Properties predicted by machine learning for possibly hypothetical materials (not calculations)

Pb$_2$Cr$_6$Sn intermetallic in P$\bar{3}$m1
functional: ML-DFT (r2SCAN)
formation energy from the elements: 0.18 eV/atom

Fe$_3$SbTa$_2$ in P4/mmm
functional: ML-DFT (r2SCAN)
formation energy from the elements: 0.05 eV/atom